Machine-learning estimates, not calculations

We ran estimated r²SCAN+rVV10 on Pm-3m HoHg(111) on Cmcm Pd3S(001) and found that its work of separation is 3.69 J/m².

When Zr₃Si (110) (P4₂/n) deposited on HfMo₂ (110) (Fd3̄m) is calculated with estimated r²SCAN+rVV10, the work of separation is 4.55 J/m².

We ran estimated r²SCAN+rVV10 on LaSb (100) (Fm3̄m) deposited on LaRu₂ (100) (Fd3̄m) and found that its work of separation is 1.84 J/m².

We ran estimated r²SCAN+rVV10 on ZrB₁₂ (100) (Fm3̄m) deposited on HfO₂ (010) (Pbca) (remark: this method failed a lab check: work of separation) and found that its work of separation is 2.76 J/m².